Output of a DFT surrogate

ML-r2SCAN+rVV10 with HSE06 band edges run on R-3c ScBO₃ (10-14) with a Fm-3m Au (111) overlayer (remark: this method failed a lab check) finished: electron barrier = 2.83 eV
ML-r2SCAN+rVV10 with HSE06 band edges run on P-3m1 SrMg₂Sb₂ (0001) with a P6₃/mmc Hf₂S (0001) overlayer (remark: this method failed a lab check) finished: electron barrier = 0.17 eV
ML-r2SCAN+rVV10 with HSE06 band edges run on Fd-3m ZnGa₂O₄ (100) with a Pm-3m CoAl (100) overlayer (remark: this method failed a lab check) finished: electron barrier = 0.77 eV
ML-r2SCAN+rVV10 with HSE06 band edges run on C2/m HgCdO₂ (100) with a Fd-3m TiW (110) [bcc (110)] overlayer (remark: this method failed a lab check) finished: electron barrier = -0.05 eV